This document contains no calculations or measurements, only machine-learned estimates of what each named method would give. Some random noise has been added.

As for one Se atom in place of a host Si atom paired with H occupying one Ge site at nearest-neighbour distance in SiGe (F-43m), the pair dissociation energy (energy needed to split the neutral pair into isolated neutral defects) with ML-predicted HSE06 comes out at about 3.0 eV.
The predicted incremental binding energy (separate cluster and interstitial minus the combined complex, all neutral) for a complex of one vacancy and two In on adjoining lattice sites in Si after capturing Ag at an interstitial site, using ML-predicted HSE06, is 2.7 eV.
Using ML-predicted HSE06, we find that the interstitial binding energy (relative to the existing neutral cluster and a distant neutral interstitial, positive if bound) for the dopant-decorated vacancy AsV in germanium with the Fe interstitial attached is about 3.36 eV.
What does ML-predicted HSE06 give for the attachment energy (one extra neutral interstitial joining a neutral cluster, positive if bound) of the vacancy-dopant cluster P4V in Si with Ni at an interstitial site attached? 2.8 eV.
Within the ML-predicted HSE06 approximation, the association energy (energy released on pairing, with all species neutral) for the 1NN complex of a substitutional Ta atom with one Ag atom in an interstitial position in germanium takes the value 0.5 eV.
Note on an extra Ru atom between lattice sites and one Re atom in place of a host Si atom on neighbouring sites in silicon: defect binding energy (pair and separate parts all uncharged, positive means bound) with ML-predicted HSE06 is 1.8 eV.
The table lists the ML-predicted HSE06 neutral-interstitial binding energy for the Cl_i defect trapped by the dopant-decorated vacancy MgV in Ge (Fd-3m) as 2.90 eV.
The value we adopt for the ML-predicted HSE06 neutral-pair binding energy (positive when the pair is more stable than its separate neutral parts) of a single Li atom replacing Ge immediately neighbouring one Ru atom in an interstitial position in SiGe (F-43m) is 2.9 eV.
If you need the sequential binding energy (energy with which the preformed neutral cluster holds one further neutral interstitial) for the complex formed when interstitial Li joins a vacant site bordered by four Al in substitutional positions in Si, ML-predicted HSE06 gives 0.5 eV.
In this work, the binding energy for the first-neighbour pair formed by Mo at a site normally held by Ge and interstitial B in germanium (remark: all defects neutral) at the ML-predicted HSE06 level is about 2.66 eV.
Based on ML-predicted HSE06, the overall binding energy for the dopant-decorated vacancy GaP3V in silicon (remark: all defects neutral) is estimated at 6.4 eV.
For the nearest-neighbour configuration of Cl occupying one Si site and the Al interstitial in silicon, the pair binding energy (energy of the isolated neutral defects minus that of the neutral pair) at the ML-predicted HSE06 level of theory is 3.1 eV.
